In place of calculations or measurements, all entries below give a machine-learned model's estimate of what the named method would yield. Some random noise has been added.

For the Ti_i defect bound to a single Sb2V defect in diamond cubic Si (Fd-3m), the trap binding energy (last interstitial only, all species neutral, positive if trapped) expected from ML-estimated HSE06 hybrid DFT is 1.89 eV.
Using ML-estimated HSE06 hybrid DFT, we find that the binding energy of the complex for neutral pair from neutral constituents (positive = bound) for the (Vac_Si–Sc_Si) defect complex in zinc-blende Si0.5Ge0.5 (an ordered alloy) is 2.9 eV.
Note that the ML-estimated r2SCAN meta-GGA relaxed adhesion energy (work per area to split the interface, minimized over which surface keeps the impurity) for the Tl (0001)/LiTaO$_{3}$ (10$\bar{1}$0) (lithium niobate type) interface with manganese at 9.9 atoms per nm² (remark: not checked against measurements) is about 0.8 J/m².
If you need the Eb for neutral defects (> 0 is attractive) for the (Ag_i + Al_i) complex in CuAu-type In0.5Ga0.5As (modeled as an ordered alloy), ML-estimated HSE06 hybrid DFT gives about 0.3 eV.
ML-estimated r²SCAN+rVV10 predicts the separation energy per unit area (after relaxation, impurity kept on the side that minimizes the energy) for Ag (111) on MoSi$_{2}$ (001) (molybdenum disilicide type) with sulfur at 1/2 monolayer coverage between them (remark: this method has passed no lab check, and failed one on pairs that react) to be 0.6 J/m².
The ML-estimated r2SCAN meta-GGA relaxed separation work (lower of the values for leaving the impurity on the film or on the substrate) for an overlayer of Pd (001) on W$_{2}$C (111) (ζ-Fe2N type) with boron at a dose of 1.3e15 cm^-2 at the buried interface (remark: not checked against measurements) is about 2.97 J/m².
For the cumulative binding energy for a vacancy with two P and one Te on neighbouring lattice sites in diamond-cubic Ge (Fd-3m) (remark: all defects neutral), the ML-estimated HSE06 hybrid DFT value is 5.0 eV.
System: Cu (111)/TiSi-terminated Ti$_{5}$Si$_{3}$ (0001) (Mn5Si3 type) with 6.3 atoms of boron per square nanometre between film and substrate (remark: this method has passed no lab check, and failed one on pairs that react); functional: ML-estimated r²SCAN+rVV10; relaxed work of separation (impurity left on the energetically preferred surface): 3.5 J/m².
Using ML-estimated r2SCAN meta-GGA, we find that the segregation energy per atom (most stable interface position minus a position inside the semiconductor) for vanadium at an interstitial site at the buried interface of Pb (fcc)-covered Ge (001) (remark: an idealized interface) is -1.5 eV.
What does ML-estimated HSE06 hybrid DFT give for the total binding energy (fully separated minus clustered, neutral charge states throughout) of a vacancy with two As and two Be on neighbouring lattice sites in diamond-cubic Ge (Fd-3m, #227)? 4.7 eV.
With ML-estimated r2SCAN meta-GGA, the segregation energy per atom (most stable interface position minus a position inside the semiconductor) for one hydrogen atom in an interstitial position at the buried interface of a-Tb$_{2}$O$_{3}$-covered Si (001) (remark: an idealized interface; a learned potential made the glass) is -1.81 eV.
[ML-estimated r2SCAN meta-GGA] The relaxed film-substrate work of separation for Mo (110) on Sr-terminated SrHfO$_{3}$ (101) (orthorhombic perovskite type) with oxygen at 1/4 monolayer coverage where the two meet (remark: not checked against measurements) is 0.68 J/m².
If you need the E_b for neutral defects (positive = bound) for a nearest-neighbor F_Ge–Ca_Ge pair in α-Ge, ML-estimated HSE06 hybrid DFT gives 3.74 eV.
The ML-estimated HSE06 hybrid DFT prediction for the binding energy of the complex (> 0 is attractive) for neutral pair from neutral constituents of S on a lattice site complexed with Cd on a lattice site in diamond-cubic Ge is 1.9 eV.
In the ML-estimated r2SCAN meta-GGA description of the Sc_i defect in the interfacial region of Rh$_{2}$Si/SiGe (001) (remark: an idealized interface), the interface segregation energy (lowest-energy interface site minus semiconductor bulk site) is -3.0 eV.
According to ML-estimated r²SCAN+rVV10, the relaxed separation work (lower of the values for leaving the impurity on the film or on the substrate) for NiAl (110)/B-terminated ZrB$_{2}$ (0001) (aluminium diboride type) with 8.1 aluminum atoms per square nanometre between film and substrate (remark: this method has passed no lab check, and failed one on pairs that react) equals about 3.3 J/m².
For a system consisting of a Se-on-Ge substitution next to the Zr interstitial in zinc-blende Si0.5Ge0.5 (F-43m, alloy with ordered site occupancy), the ML-estimated HSE06 hybrid DFT pairing energy (neutral defects, isolated defects minus complex) is 1.30 eV.
